Estimates from a network trained on simulations for possibly hypothetical materials (not simulated directly).

In7Cu6RhO21 [R-3], neutral O vacancy, O-rich; ML-r2SCAN; formation energy E_f 1.37 eV
Hf2Pd3Hg [P4mm]; ML-r2SCAN, from the Fermi surface; average plasma frequency 3.85 eV
HgCd2S3 [Cmc2_1], temp. 300 K; ML-r2SCAN+rVV10; κL (isotopically pure) 1.14 W/(m K)
GeS2 (210) surface [Pa-3]; ML-r2SCAN+rVV10; IP 5.57 eV
Cd2Ge2AsP3 [C2], Ag_Ge; ML-HSE06 (remark: further charges may be stable); acceptor ionization energy (0/1−) 0.42 eV
ZnAl3SnP5 [C2/m], P_Sn; ML-r2SCAN with HSE06 band edges (remark: further charges may be stable); acceptor ionization energy (0/1−) 1.72 eV
Ti4GaSiC2 [P-6m2]; ML-r2SCAN; formation energy -0.86 eV/atom
VMoIr [P-62m]; ML-r2SCAN; predicted bandgap 0.00 eV
I4/mmm Sr4As2O(001) on P4mm PbTiO3(100); ML-r2SCAN+rVV10 with HSE06 band edges; valence band offset ΔEv (positive if lower in the substrate) 2.28 eV
Ta3Te (321) surface [Pm-3n]; ML-LDA; γ_surf 2.08 J/m²
Sr7Al8Ga7PSe28S4 [P2_12_12_1]; ML-r2SCAN and r2SCAN+rVV10; static dielectric constant 11.3
Sr3MgHfSi3O12 [P-62m]; ML-r2SCAN; formation energy -3.32 eV/atom